Estimated by a model fitted to DFT

estimated r2SCAN gives titanium hopping via vacancies in C (space group Fd-3m) (diamond-cubic, on C's site, paired with a vacancy of C, charge 0) a migration barrier of 8.89 eV.